At the ML-r²SCAN+rVV10 level, monolayer lead iodide/hafnium nitride (100) shows an unrelaxed work of adhesion of 1.74 J/m2.